These calculated values have been blurred a little, so none is exact.

For crystalline MoTaN2 on HfSiO4, interfacial oxygen 7 nm⁻² (remark: a learned potential made the glass), the approximate r²SCAN ideal work of separation with unrelaxed surfaces is 3.02 J/m^2.
The work of separation without relaxation that approximate r2SCAN+rVV10 assigns to 1L-GaS on a Sn(100) electrode is about 0.88 J/m^2.
Within the approximate r2SCAN+rVV10 approximation, the work of separation without relaxation for 1L-α-In2Se3 (octahedral In down) on an Au(111) electrode takes the value 0.4 J/m^2.
Question: For 1L-GaSe on a V(110) electrode (remark: the sheet didn't stay whole), what is the work of separation without relaxation in approximate r2SCAN+rVV10? Answer: 4.04 J/m^2.
Going by approximate r2SCAN+rVV10, the work of separation without relaxation for 1L-PdSe2 on a Nb(100) electrode (remark: the sheet didn't stay whole) should be about 6.04 J/m^2.
Based on approximate r²SCAN, the ideal work of separation with unrelaxed surfaces for Al3Mg on amorphous HfO2 (remark: a learned potential made the glass) is estimated at about 2.20 J/m^2.
Based on approximate r2SCAN+rVV10, the work of separation without relaxation for 1L-PtSe2 on a 1T-TaSe2 electrode is estimated at about 0.4 J/m^2.
Turning to 1L-GaSe on a Pb(100) electrode, the approximate r2SCAN+rVV10 work of separation without relaxation amounts to 0.42 J/m^2.
Within approximate r²SCAN, the ideal work of separation with unrelaxed surfaces for Pt3Al on Al2O3 (remark: a learned potential made the glass) comes to about 2.0 J/m^2.
Checked the approximate r²SCAN ideal work of separation with unrelaxed surfaces for Ta3Mo on HfSiO4 (remark: a learned potential made the glass) and got about 1.92 J/m^2.
For the work of separation without relaxation of monolayer α-In2Se3 (octahedral In down) on Au(100), approximate r2SCAN+rVV10 yields 1.08 J/m^2.
For reference, the approximate r2SCAN+rVV10 work of separation without relaxation for 1L-PtS2 on a Nb2CS2 electrode is 0.47 J/m^2.
The approximate r²SCAN prediction for the ideal work of separation with unrelaxed surfaces of largely disordered MgRu on amorphous HfO2 with 7 O/nm² between them (remark: a learned potential made the glass) is 3.90 J/m^2.
